{"formula": "Si₁₋ₓGeₓ (x = 0.53125)/Si₁₋ₓSnₓ (x = 0.0625) interface on a (001) In₀.₃₇₅Al₀.₆₂₅As substrate", "xc": "ML-HSE06+SOC", "remark": "this method failed a lab check", "electron barrier from the first layer into the second [eV]": -0.22}
{"formula": "AlP0.875Sb0.125/Si0.9375Sn0.0625 on Si0.5Ge0.5(110)", "xc": "ML-HSE06+SOC", "remark": "this method failed a lab check", "electron barrier from the first layer into the second [eV]": -0.05}
{"formula": "GaAs₁₋ₓSbₓ (x = 0.9375)/gallium antimonide interface on a (001) InAs substrate", "xc": "ML-HSE06+SOC", "remark": "this method failed a lab check", "electron barrier from the first layer into the second [eV]": 0.10}
{"formula": "In0.75Ga0.25P/In0.375Ga0.625As0.125P0.875 on GaAs(110)", "xc": "ML-HSE06+SOC", "remark": "this method failed a lab check", "electron barrier from the first layer into the second [eV]": 0.15}
{"formula": "InₓGa₁₋ₓAs (x = 0.3125)/Al₀.₇₅Ga₀.₂₅P₀.₆₈₇₅Sb₀.₃₁₂₅ interface on a (001) GaAs substrate", "xc": "ML-HSE06+SOC", "remark": "this method failed a lab check", "electron barrier from the first layer into the second [eV]": 0.36}
{"formula": "In₀.₀₆₂₅Al₀.₈₁₂₅Ga₀.₁₂₅As₀.₉₃₇₅Sb₀.₀₆₂₅/aluminum phosphide interface on a (001) In₀.₂₅Ga₀.₇₅P substrate", "xc": "ML-HSE06+SOC", "remark": "this method failed a lab check", "electron barrier from the first layer into the second [eV]": -0.32}
{"formula": "Zn0.5Cd0.5S/ZnS0.4375Se0.5625 on GaAs(001)", "xc": "ML-HSE06+SOC", "remark": "this method failed a lab check", "electron barrier from the first layer into the second [eV]": 0.47}
{"formula": "InₓGa₁₋ₓAs (x = 0.75)/Al₀.₁₈₇₅Ga₀.₈₁₂₅P₀.₅Sb₀.₅ interface on a (001) InP substrate", "xc": "ML-HSE06+SOC", "remark": "this method failed a lab check", "electron barrier from the first layer into the second [eV]": 0.89}
{"formula": "GaAs0.25P0.75/AlAs0.0625Sb0.9375 on Al0.4375Ga0.5625Sb(001)", "xc": "ML-HSE06+SOC", "remark": "this method failed a lab check", "electron barrier from the first layer into the second [eV]": 1.08}
{"formula": "ZnₓCd₁₋ₓTe (x = 0.0625)/Hg₀.₃₁₂₅Mg₀.₆₈₇₅S₀.₁₂₅Te₀.₈₇₅ interface on a (110) MgSe₀.₁₈₇₅Te₀.₈₁₂₅ substrate", "xc": "ML-HSE06+SOC", "remark": "this method failed a lab check", "electron barrier from the first layer into the second [eV]": -0.11}
{"formula": "In0.9375Al0.0625As0.5625P0.4375/Al0.75Ga0.25As0.0625Sb0.9375 on InP(110)", "xc": "ML-HSE06+SOC", "remark": "this method failed a lab check", "electron barrier from the first layer into the second [eV]": 0.61}
{"formula": "Sn₁₋ₓGeₓ (x = 0.90625)/InₓAl₁₋ₓP (x = 0.25) interface on a (110) GaAs substrate", "xc": "ML-HSE06+SOC", "remark": "this method failed a lab check", "electron barrier from the first layer into the second [eV]": 0.08}